Formula	Space group	Theory	Remark	Maximum zone-center phonon frequency (no LO-TO splitting) [cm⁻¹]
ZrCa$_{4}$P$_{4}$	P$\bar{1}$, #2	ML-r2SCAN	without LO-TO splitting	373
sodium indium tungstate	P2/c, #13	ML-HSE06	without LO-TO splitting	973
IrNiLuO$_{6}$	P312, #149	ML-r2SCAN+U	without LO-TO splitting	715
C$_{17}$H$_{13}$F$_{3}$N$_{2}$O$_{3}$S	P$\bar{1}$, #2	ML-r2SCAN+rVV10	without LO-TO splitting	3118
Fe$_{4}$Zn$_{2}$TiBa$_{7}$O$_{21}$	Cmc2$_{1}$, #36	ML-r2SCAN+U	without LO-TO splitting	758
MnZnP	C2/m, #12	ML-r2SCAN	without LO-TO splitting	343
HfVCl6	P-31m	ML-r2SCAN+U+rVV10	without LO-TO splitting	349
C$_{6}$H$_{5}$IO	P2$_{1}$2$_{1}$2$_{1}$, #19	ML-HSE06	without LO-TO splitting	3223
Zr3Pd4Sb4	I-42m	ML-r2SCAN	without LO-TO splitting	215
Mn$_{8}$CaS$_{16}$	P$\bar{3}$m1, #164	ML-r2SCAN+rVV10	without LO-TO splitting	371
Sb3Ga5O12	Ia-3d	ML-r2SCAN	without LO-TO splitting	753
Hf5In3	P63/mcm	ML-r2SCAN	without LO-TO splitting	204
BeCdTe$_{2}$	P1, #1	ML-r2SCAN+rVV10	without LO-TO splitting	476
BeFe$_{2}$Ba$_{3}$O$_{9}$	P6$_{3}$mc, #186	ML-r2SCAN+U	without LO-TO splitting	853
RhInLi$_{2}$O$_{4}$	P2/m, #10	ML-r2SCAN	without LO-TO splitting	587
GaAgSc$_{2}$S$_{5}$	Cmc2$_{1}$, #36	ML-r2SCAN	without LO-TO splitting	402